Compound; Symmetry; Case; Method; Remark; Ionization energy [eV]
Cu2RbCsBr6 (001); Pmmn, #59; from the bulk band edges; ML-r²SCAN+rVV10; -; 5.91
CuY2KSe4 (010); Cmcm, #63; from the bulk band edges; ML-r²SCAN+rVV10; -; 2.82
ReTm6O12 (21-34); R-3, #148; from the bulk band edges; ML-DFT-r2SCAN; 4f levels left out; 4.01
Ga3Li9Ba4OF24 (11-20); R3m, #160; from the bulk band edges; ML-DFT-r2SCAN; -; 6.61